ML-r2SCAN meta-GGA gives orthorhombic Sr₃Y₃Ni₄ in Amm2 a figure of merit ρ0λ of 29.5 ×10⁻¹⁶ Ω m².
ML-HSE06 hybrid DFT predicts that orthorhombic Sb₂Se₅ in I222 has a sub-bandgap reflectance of 0.232.